# ML estimates (not first-principles results)

[ML-r2SCAN] trigonal NaZnRhF6 [P-31c, trigonal]: electron mass (along c) = 23.0 m_e